Formula  Symmetry  System  Theory  Remark  Result
monoclinic Ca$_2$SiGe$_2$  C2/m  -  ML-r²SCAN  -  Drude plasma frequency 2.21 eV
monoclinic Cs$_5$Cd$_2$FeF$_{14}$  P2$_1$  -  ML-PBEsol+U  -  high-frequency dielectric constant ε$_∞$ 3.03
ZrTe$_2$/1L-Bi$_2$Se$_3$ junction  -  -  ML-r²SCAN+rVV10 with HSE06 band edges  this method failed a lab check  electron Schottky barrier -0.36 eV
monoclinic CuVNiO$_6$  C2/m  -  ML-r²SCAN+U+rVV10  -  formation energy -1.22 eV/atom
orthorhombic Ga$_3$B$_2$  Cmmm  -  ML-r²SCAN  -  formation energy 0.15 eV/atom
orthorhombic cesium aluminate  Pna2$_1$  silicon at the aluminum position  ML-r²SCAN with HSE06 band edges  further charges may be stable  (+1/0) thermodynamic transition level above the valence band edge 5.41 eV
MgH$_2$(110)/rhombohedral Al$_2$O$_3$(01$\bar{1}$2) heterojunction, lattice match 2  -  -  ML-r²SCAN+rVV10 with HSE06 band edges  -  band offset VBM(MgH$_2$) − VBM(Al$_2$O$_3$) 1.63 eV
YTaO4  C2/c  interstitial H  an ML model of the study of a defect (r²SCAN, against HSE06's band edges, with one trapped carrier's self-interaction removed)  further charges may be stable  defect formation energy at mid-gap under the most favorable growth conditions 0.97 eV
Rb3AlAs2  P-1  Si on Al's site  ML-DD-RSH-CAM  further charges may be stable  (+1/0) thermodynamic transition level above the valence band edge 1.26 eV
tetragonal Sr$_2$SnSiP$_4$  I$\bar{4}$  Si_Sn + Sn_Si antisite pair, charge: 0  ML-r²SCAN  -  close anti-site pair energy 0.39 eV
orthorhombic Zr$_3$InC  Cmcm  -  ML-r²SCAN  -  mean linear CTE at 300 K 7.1 ppm/K
a-Si$_{0.61}$B$_{0.33}$Ti$_{0.06}$O$_{1.357}$N$_{0.318}$  -  -  ML-r²SCAN+rVV10  a learned potential made the glass  modulus of elasticity 73 GPa
P-3m1 CaI2(0001) on Fm-3m LiI(110)  -  -  ML-r²SCAN+rVV10  this method failed a lab check  work of interfacial separation 0.15 J m⁻²
Al$_{0.5}$In$_{0.5}$As–Al$_{0.6875}$In$_{0.3125}$As heterointerface, (001) orientation, at the in-plane lattice constant of GaSb  -  -  ML-HSE06 with spin–orbit coupling  this method failed a lab check  band offset CBM(In$_{0.3125}$Al$_{0.6875}$As) − CBM(In$_{0.5}$Al$_{0.5}$As) 0.25 eV
Ba2GeO4  Pmmn  -  ML-r²SCAN  -  high-frequency dielectric constant ε$_∞$ 3.48
tetragonal Pb$_4$Ti$_3$GeO$_{12}$  I4$_1$/amd  oxygen self-interstitial  ML-DD-RSH-CAM  further charges may be stable  (+1/0) thermodynamic transition level above the valence band edge 0.88 eV